Surrogate-model predictions

- gallium monoarsenide, (F_As + Ti_Ga) complex: ML-HSE06 (remark: shallow levels aren't counted) (0/-) charge transition level above the VBM 1.12 eV
- rutile SnO2 (space group P42/mnm), Be on Sn's site next to Sr on Sn's site: ML-estimated HSE06 (remark: shallow levels aren't counted) (2+/+) charge transition level above the VBM 0.04 eV
- HfZrO4 (space group Pc), Ga on Hf's site next to Re on Zr's site, an ordered alloy: ML-estimated HSE06 (remark: shallow levels aren't counted) (3-/4-) charge transition level above the VBM 5.24 eV
- cubic diamond (carbon), (Sb_C + C_i) complex: estimated HSE06 (remark: shallow levels aren't counted) (0/-) charge transition level above the VBM 4.06 eV
- 4H-carborundum, (Sb_Si + Ti_Si) complex: ML-predicted HSE06 (remark: shallow levels aren't counted) (+/0) charge transition level above the VBM 2.54 eV
- beta-trisilicon tetranitride (space group P63/m), (B_Si + Ca_Si) complex: ML-estimated HSE06 (remark: shallow levels aren't counted) (+/0) charge transition level above the VBM 0.37 eV
- rhombohedral lanthanum aluminium oxide, (F_O + Ga_La) complex: estimated HSE06 (remark: shallow levels aren't counted) (+/-) charge transition level above the VBM 4.4 eV
- alpha-aluminum(III) oxide (space group R-3c), (V_Al + Cu_i) complex: surrogate HSE06 (remark: shallow levels aren't counted) (-/2-) charge transition level above the VBM 4.08 eV
- h-boron nitride (space group P63/mmc), (Li_B + Mg_B) complex: ML-HSE06 (remark: shallow levels aren't counted) (+/0) charge transition level above the VBM 1.32 eV
- aluminium nitride, (Cl_N + Sn_Al) complex: surrogate HSE06 (remark: shallow levels aren't counted) (3+/+) charge transition level above the VBM 2.77 eV
- elemental silicon, (F_i + K_i) complex: estimated HSE06 (remark: shallow levels aren't counted) (2+/0) charge transition level above the VBM 0.34 eV
- α-quartz silicon(IV) oxide (space group P3221), (N_i + O_i) complex: ML-HSE06 (remark: shallow levels aren't counted) (-/3-) charge transition level above the VBM 6.21 eV
- zinc-blende GeSi (space group F-43m), (Ga_Si + O_Si) complex, an ordered alloy: ML-estimated HSE06 (remark: shallow levels aren't counted) (0/-) charge transition level above the VBM 0.65 eV
- 2H-WS2 (space group P63/mmc), F on S's site next to Y on W's site: ML-predicted HSE06 (remark: shallow levels aren't counted) (0/-) charge transition level above the VBM 0.48 eV
- monoclinic gallium sesquioxide, (F_O + Ga_i) complex: ML-predicted HSE06 (remark: shallow levels aren't counted) (2+/0) charge transition level above the VBM 3.97 eV
- cubic diindium trioxide, (Be_In + N_O) complex: surrogate HSE06 (remark: shallow levels aren't counted) (4+/3+) charge transition level above the VBM 1.17 eV